Surrogate-model predictions

At the surrogate HSE level, P on Si's site next to interstitial Mn in diamond cubic Si (space group Fd-3m) shows a binding energy (positive = bound) for P_Si^{+} + Mn_i^{+} ⇌ (P_Si-Mn_i)^{2+} of -0.32 eV. According to surrogate HSE, the P-N pair (P_Si–N_i) in alpha-quartz SiO2 (remark: shallow levels aren't counted) has a (0/2-) transition level below the conduction band of 0.84 eV. According to ML-estimated r²SCAN, O-vacancy-assisted migration of O-site As in tetragonal ZrO2 (space group P42/nmc, no. 137) (q = +1) has a migration barrier of 2.21 eV. At the ML-HSE level, the Hf-P pair (Hf_Al–P_Al) in wurtzite AlN (space group P63mc, no. 186) (remark: shallow levels aren't counted) shows a (+/-) transition level above the valence band of 4.4 eV. At the ML-HSE level, the La-Te pair (La_Hf–Te_O) in monoclinic HfO2 (space group P21/c, no. 14) shows a binding energy (positive = bound) for neutral defects of 2 eV. According to surrogate HSE, Ge on Hf's site next to Sc on Zr's site in HfZrO4 (space group Pc) (an ordered alloy) (remark: shallow levels aren't counted) has a (-/3-) transition level above the valence band of 4.36 eV. According to ML-HSE, the F-K pair (F_P–K_i) in cubic InP (space group F-43m, no. 216) has a binding energy (positive = bound) for F_P^{2+} + K_i^{+} ⇌ (F_P-K_i)^{3+} of -0.38 eV. At the surrogate HSE level, W on Ga's site next to interstitial Be in β-Ga2O3 (space group C2/m) (remark: shallow levels aren't counted) shows a (2+/0) transition level above the valence band of 3.92 eV. At the estimated r²SCAN level, Sb migration by the interstitial mechanism in Al2O3 (space group R-3c) (corundum, charge 0) shows a migration barrier of 1.51 eV. According to ML-estimated HSE, the F-Mg pair (F_C–Mg_Si) in 4H-SiC (remark: shallow levels aren't counted) has a (0/-) acceptor level above the valence band of 1.88 eV. At the surrogate HSE level, the As-Fe pair (As_O–Fe_Ga) in ZnGaInO4 (space group P2/m, no. 10) (compositionally ordered alloy) shows a binding energy (positive = bound) for Fermi energy at mid-gap of 0.78 eV. At the ML-HSE level, the Sn-Si pair (Sn_Si–Si_i) in beta-Si3N4 (remark: shallow levels aren't counted) shows a (2-/4-) transition level below the conduction band of 0.09 eV. At the ML-r²SCAN level, interstitial Cd (Cd_i) diffusion in zincblende BAs (space group F-43m, no. 216) (q = +2) shows a migration barrier of 1.45 eV. At the ML-HSE level, Ca on B's site next to a vacancy of B in BN (space group F-43m) shows a binding energy (positive = bound) for Ca_B^{-} + Va_B^{-} ⇌ (Ca_B-Va_B)^{2-} of 1.64 eV. At the ML-predicted HSE level, Ti on Zn's site next to interstitial Cr in wurtzite ZnO (space group P63mc) shows a binding energy (positive = bound) for Ti_Zn^{+} + Cr_i^{0} ⇌ (Ti_Zn-Cr_i)^{+} of 0.39 eV. According to estimated HSE, the Mn-Cl pair (Mn_Ga–Cl_i) in alpha-GaN has a binding energy (positive = bound) for Mn_Ga^{0} + Cl_i^{+} ⇌ (Mn_Ga-Cl_i)^{+} of 1 eV. According to ML-HSE, the Lu-Nb pair (Lu_La–Nb_La) in rhombohedral AlLaO3 has a binding energy (positive = bound) for Lu_La^{0} + Nb_La^{-} ⇌ (Lu_La-Nb_La)^{-} of 0.08 eV. At the estimated HSE level, the Fe-Cu pair (Fe_Hf–Cu_i) in zircon-type HfSiO4 shows a binding energy (positive = bound) for neutral defects of 6.06 eV. At the ML-estimated HSE level, O on Cu's site next to interstitial Co in Cu2O (space group Pn-3m) (remark: shallow levels aren't counted) shows a (0/-) acceptor level above the valence band of 1.86 eV. At the ML-estimated HSE level, Be on Mo's site next to Y on Mo's site in 2H-MoS2 (space group P63/mmc) (remark: shallow levels aren't counted) shows a (2-/3-) triple acceptor level above the valence band of 1.33 eV. At the ML-predicted HSE level, the Te-Na pair (Te_N–Na_i) in sinoite (Si2N2O) (remark: shallow levels aren't counted) shows a (2+/0) transition level above the valence band of 3.83 eV. At the ML-HSE level, the Ba-Ga pair (Ba_Ti–Ga_Ti) in anatase TiO2 (space group I41/amd, no. 141) (remark: shallow levels aren't counted) shows a (0/-) acceptor level above the valence band of 1.05 eV. According to ML-HSE, the vacancy-vacancy pair (Va_Mg–Va_Mg) in rocksalt MgO has a binding energy (positive = bound) for Va_Mg^{0} + Va_Mg^{+} ⇌ (Va_Mg-Va_Mg)^{+} of 1.45 eV. At the surrogate HSE level, the Cl-vacancy pair (Cl_O–Va_Y) in C-type Y2O3 shows a binding energy (positive = bound) for Fermi energy at mid-gap of 2.5 eV.